Machine-learning estimates (not calculations)

crystal, space group, system, method, remark, result
AlxGa1−xP (x = 0.0625)/AlxGa1−xP (x = 0.3125) grown on AlAs0.9375P0.0625(001), -, -, ML-HSE06 + spin-orbit coupling, this method failed a lab check, hole barrier from the first layer into the second 0.15 eV
CaAgZnCl5 (calcium silver zinc chloride), "C2/c, No. 15", -, ML-r2SCAN+rVV10, -, mean electron effective mass 0.45 m_e
amorphous Si72Mg24Zr4 oxide, -, -, ML-r2SCAN+rVV10, a learned potential made the glass, density 2.57 g/cm³
Ba7SrHf8Sn4O32, "P2_1/c, No. 14", -, ML-HSE06, -, estimated band gap 5.74 eV
Tb2IrAl3, P63/mmc, (10-12) surface, ML-r²SCAN, -, work function 3.27 eV
Ca5Al3Ga5Ir5Pd2, "C2, No. 5", -, ML-r²SCAN, -, formation energy -0.73 eV/atom
AlGa7As8 (aluminum gallium arsenide), "Cm, No. 8", "arsenic antisite on the gallium site, at the defect's most favorable μ limit", ML-r2SCAN with HSE06 band edges, further charges may be stable, formation energy with Fermi level in mid gap 1.59 eV
SrCu7O12, Im-3, -, ML-r²SCAN, -, plasma frequency 1.95 eV
Zr5Sn12P3Rh12Au, "R3m, No. 160", -, ML-PBEsol + spin-orbit coupling, -, phonon-limited resistivity at 300 K 74 μΩ cm
LaZn(111) on top of PrBr3(10-10), -, -, ML-r2SCAN+rVV10 with HSE06 band edges, this method failed a lab check; 4f levels left out, electron barrier 0.51 eV
intermetallic WRe2Co, "Cmcm, No. 63", -, ML-r²SCAN, -, bulk modulus 335 GPa
Li2SrCr2Se5 (lithium strontium chromium selenide), "P1, No. 1", "(1-11) facet, from the bulk band edges", ML-HSE06, -, ionization energy 5.35 eV